Machine-learning estimates, not calculations

## SiC (space group F-43m), Sr migration by the vacancy mechanism, 3C, on C's site, paired with a vacancy of C, charge +2
ML-r2SCAN results
migration enthalpy: 5.42 eV